At the ML-r2SCAN level, orthorhombic HfPtGe2 (space group #63) shows a cohesive energy of 5.49 eV/atom. At the ML-r2SCAN level, monoclinic Li8Ti2Ge2AsN7 (space group #7) shows a cohesive energy of 4.21 eV/atom. According to ML-r2SCAN, rhombohedral FeBGe2 (space group #166) has a cohesive energy of 4.38 eV/atom. At the ML-r2SCAN level, tetragonal PrOs2Sn2 (space group #139) shows a cohesive energy of 5.44 eV/atom. At the ML-r²SCAN+rVV10 level, trigonal PtIr2 (space group #164) shows a cohesive energy of 6.88 eV/atom. At the ML-r2SCAN level, orthorhombic Co2Rh3Pt2 (space group #65) shows a cohesive energy of 5.34 eV/atom. According to ML-r²SCAN+rVV10, monoclinic ordered Ca4As1.5Sb1.5 (space group #5) has a cohesive energy of 3.79 eV/atom. At the ML-r²SCAN+rVV10 level, monoclinic Sc3Se2S (space group #12) shows a cohesive energy of 5.49 eV/atom. According to ML-r2SCAN, tetragonal MnPt3In2 (space group #123) has a cohesive energy of 4.77 eV/atom. At the ML-r2SCAN level, cubic potassium trifluorozincate (space group #221) shows a cohesive energy of 3.84 eV/atom. According to ML-r²SCAN+rVV10, hexagonal Y6CoSb2 (space group #189) has a cohesive energy of 4.79 eV/atom. According to ML-r²SCAN+rVV10, orthorhombic Ni9Te8As6Pd10 (space group #38) has a cohesive energy of 4.08 eV/atom.